Calculated results with some random noise added

| crystal | space group | case | theory | remark | result |
|---|---|---|---|---|---|
| YOF | R-3m | B_Y with a neighbouring V_Y in the -3 charge state, rhombohedral | approximate r2SCAN | The lowest form's or the saddle's largest moves, in the smaller cell and then in HSE06, add up to over 0.8 Å, so HSE06's value is less sure | hopping barrier for long-range diffusion (within the (0 0 1) plane) 3.04 eV |
| GeO2 | P42/mnm | interstitially diffusing Mn in charge state +1, rutile, unpaired electrons: 4 | approximate HSE06 | At the lowest form or the saddle a carrier is only weakly bound, and spreads over much of the supercell | diffusion barrier (along [0 0 1]) 0.5 eV |